Estimates for ideal, clean interfaces

According to ML-estimated r2SCAN+rVV10, P6₃/mmc cadmium(101̄1) deposited on I4̄2d copper aluminum ditelluride (110) (remark: this method failed a lab check: work of separation) has an interfacial work of separation of 0.89 J/m².

At the ML-estimated r2SCAN+rVV10 level, P6̄m2 tungsten carbide (101̄0) deposited on Pm3̄m cesium auride (100) (remark: this method failed a lab check: work of separation) shows an interfacial work of separation of 1.27 J/m².

According to ML-estimated r2SCAN+rVV10, P6₃/mmc PtSn(101̄1) deposited on P6/mmm aluminum diboride (101̄2) has an interfacial work of separation of 2.78 J/m².

At the ML-estimated r2SCAN+rVV10 level, hafnium(0001) on top of ditungsten carbide (101) (remark: this method has passed no lab check, and failed one on pairs that react) shows an interfacial work of separation of 4.77 J/m².

According to ML-estimated r2SCAN+rVV10, P6₃/mmc Ta₃AlC₂(0001) deposited on P6₃/mmc Pm(0001) has an interfacial work of separation of 3.3 J/m².

According to ML-estimated r2SCAN+rVV10, P31c Si3N4(10-10) on Pm-3m SrMnO3(110) has an interfacial work of separation of 3.15 J/m².

According to ML-estimated r2SCAN+rVV10, P4/mmm NbIr(100) deposited on I4̄2d silver aluminum telluride (110) (remark: this method failed a lab check: work of separation) has an interfacial work of separation of 2.25 J/m².

At the ML-estimated r2SCAN+rVV10 level, Pnma Sr3GeO(010) on R-3c AlF3(01-12) shows an interfacial work of separation of 1.55 J/m².